Output of a DFT surrogate for materials that may not exist (not calculations)

Formula  Symmetry  Case  Functional  Remark  Result
UFeBa2O6  Fm-3m  at 300 K  ML-r²SCAN+U  -  isotopically pure lattice thermal conductivity 5.1 W/(m K)
Ni(111) on top of MgCO3(10−14)  -  -  ML-r²SCAN+rVV10  this method failed a lab check  ideal work of separation 0.63 J/m²